{"compound": "Y6MnSi2S14", "space_group": "No. 143", "method": "ML-r2SCAN and HSE06", "electronic permittivity": 6.3}
{"compound": "CaAu2O4", "space_group": "No. 88", "method": "ML-r2SCANh", "electronic permittivity": 5.6}
{"compound": "Ca(N3)2", "space_group": "P21/m", "method": "ML-DFT (r2SCAN)", "electronic permittivity": 3.0}
{"compound": "PbSnO3", "space_group": "No. 148", "method": "ML-DFT (r2SCAN)", "electronic permittivity": 4.3}